ZnCaS2 [Pna21], (120) surface, from the bulk band edges
functional: ML-HSE06
electron affinity: 2.03 eV

C30H26N4S4 [P-1, #2]
functional: ML-r2SCAN
Debye temperature of the mean phonon frequency: 2123 K